# Output of a DFT surrogate for known or invented materials

According to ML-r2SCAN meta-GGA, VNiIn in F-43m has a hole Frohlich coupling of 0.243.